Approximate values from a learned model for known or invented materials (not calculations):

Task: estimate the ML-r²SCAN+U result for a neutral V_O center in Ruddlesden-Popper Fe₂Sr₃O₇.
Answer: change in net magnetic moment per vacancy 2.086 μ_B

Q: What does ML-r2SCAN meta-GGA give for a neutral V_N center in Ti₂NaN₃ [P6₃/mmc]?
A: The change in net magnetic moment per vacancy is 0.002 μ_B.

Q: What does ML-r²SCAN+rVV10 give for a neutral V_Bi center in bismuth trisulfide [P2₁/c]?
A: The change in net magnetic moment per vacancy is 0.988 μ_B.

Q: What does ML-r2SCAN meta-GGA give for a neutral Ni vacancy in NbNi2Al [I4/mmm]?
A: The change in net magnetic moment per vacancy is 0.002 μ_B.